Within ML-HSEsol, the indium aluminum phosphide In3AlP4 (space group Pmn21, No. 31) is found to have a static relative permittivity of 11.1.
Rb4Bi8I21Cl7 (space group Pmmm) was studied in ML-r²SCAN and r²SCAN+rVV10, where its static relative permittivity equals 17.8.
Pb2Ni(PO4)2 (space group P21/c, No. 14) was studied in ML-r²SCAN+U and HSE06, where its static relative permittivity equals 16.5.
Within ML-r2SCAN, the barium scandium tantalum oxide Ba2ScTaO6 (space group I4/m, No. 87) is found to have a static relative permittivity of 37.7.
Within ML-r2SCAN, BaAl2Ge2O8 (space group P-3, No. 147) is found to have a static relative permittivity of 7.2.
HgIn2Se2 (space group R-3m) was studied in ML-r2SCAN, where its static relative permittivity equals 11.4.
Within ML-r²SCANh, Ni2W(CN)8 (space group I4/mcm) is found to have a static relative permittivity of 3.62.
Within ML-PBEsol+U, Cs2Ba2BiNb3O12 (space group R3m) is found to have a static relative permittivity of 81.
the aluminum iron lead oxide Al3FePb2O10 (space group C2/c, No. 15) was studied in ML-r²SCANh, where its static relative permittivity equals 15.0.
Pb2(CO3)F2 (space group Pbcn, No. 60) was studied in ML-r2SCAN, where its static relative permittivity equals 29.8.
Within ML-r²SCAN+U and HSE06, Co2V2O7 (space group C2/m) is found to have a static relative permittivity of 16.1.
Within ML-r²SCAN and HSE06, Te4S2O13 (space group I-42m, No. 121) is found to have a static relative permittivity of 21.6.
LaLiTeSe (space group P21/c, No. 14) was studied in ML-r²SCAN and r²SCAN+rVV10, where its static relative permittivity equals 16.7.
the zinc indium vanadium hydride ZnInVH6 (space group C2, No. 5) was studied in ML-r²SCAN+U and HSE06, where its static relative permittivity equals 16.8.
the cesium neodymium telluride CsNdTe2 (space group P63/mmc, No. 194) was studied in ML-r²SCAN and HSE06, where its static relative permittivity equals 11.9.
KSbTeSe (space group Pbcm, No. 57) was studied in ML-r2SCAN, where its static relative permittivity equals 27.8.